Properties predicted by machine learning for real and hypothetical materials (not first-principles results).

When tetragonal SrS2(112)/cubic GaAs(110) is calculated with ML-r²SCAN+rVV10, the smallest cross-interface atomic separation is 2.35 angstrom.

We ran ML-r²SCAN+rVV10 on trigonal Ho2O2Se(0001)/orthorhombic WP2(010) and found that its smallest cross-interface atomic separation is 1.81 angstrom.

We ran ML-r²SCAN+rVV10 on monoclinic GdNbO4(110)/cubic SrTiO3(100) and found that its smallest cross-interface atomic separation is 1.97 angstrom.

When I4/mcm TiSb2(101) on R-3m Ti8C5(0001) is calculated with ML-r²SCAN+rVV10, the smallest cross-interface atomic separation is 2.61 angstrom.

We ran ML-r²SCAN+rVV10 on Fd-3m Gd2Ti2O7(110) on Cmc21 Ag2GeS3(110) and found that its smallest cross-interface atomic separation is 1.89 angstrom.

When hexagonal YCu5(0001)/rhombohedral NaRhO2(10-14) is calculated with ML-r²SCAN+rVV10, the smallest cross-interface atomic separation is 2.03 angstrom.

When I4/mcm Mo2B(101) on C2/m Ga4GeO8(20-1) is calculated with ML-r²SCAN+rVV10, the smallest cross-interface atomic separation is 2.00 angstrom.

When Cmce BaSiN2(010) on I4/mmm Ba4As2O(001) is calculated with ML-r²SCAN+rVV10, the smallest cross-interface atomic separation is 2.89 angstrom.

When hexagonal MgMoN2(0001)/hexagonal ZnS(10-10), fit 3 is calculated with ML-r²SCAN+rVV10, the smallest cross-interface atomic separation is 2.18 angstrom.

We ran ML-r²SCAN+rVV10 on hexagonal AuSn(0001)/cubic MgSe(100) and found that its smallest cross-interface atomic separation is 2.67 angstrom.

When cubic KCl(100)/cubic LuRh2(111), fit 2 is calculated with ML-r²SCAN+rVV10, the smallest cross-interface atomic separation is 2.56 angstrom.

When rhombohedral KNdTe2(0001)/rhombohedral Sb(0001), fit 2 is calculated with ML-r²SCAN+rVV10, the smallest cross-interface atomic separation is 3.50 angstrom.

When cubic BaZrO3(100)/tetragonal ThOSe(001) is calculated with ML-r²SCAN+rVV10, the smallest cross-interface atomic separation is 2.99 angstrom.

When tetragonal CuInSe2(101)/trigonal Si3N4(10-10) is calculated with ML-r²SCAN+rVV10, the smallest cross-interface atomic separation is 1.99 angstrom.

When hexagonal Ru(10-10)/tetragonal SrS2(112) is calculated with ML-r²SCAN+rVV10, the smallest cross-interface atomic separation is 2.30 angstrom.

We ran ML-r²SCAN+rVV10 on cubic Pd13Te3(110)/cubic BaSnO3(110) and found that its smallest cross-interface atomic separation is 2.08 angstrom.